Neural-network predictions for real and hypothetical materials

According to ML-r2SCAN+rVV10, the interface between In(101) and Ti-terminated TiB2(0001) (remark: this method failed a lab check) has a work of separation of 3.25 J/m².
At the ML-r2SCAN+rVV10 level, the interface between CuPd(110) and N-terminated Ta2N(0001) (remark: this method failed a lab check) shows a work of separation of 2.16 J/m².
At the ML-r2SCAN+rVV10 level, Ir(001) on B-ended Ta2B(001) (CuAl2 structure) (remark: this method failed a lab check) shows a work of separation of 5.94 J/m².
According to ML-r2SCAN+rVV10, the interface between Ag(001) and Ta2C(01−12) (remark: this method failed a lab check) has a work of separation of 2.69 J/m².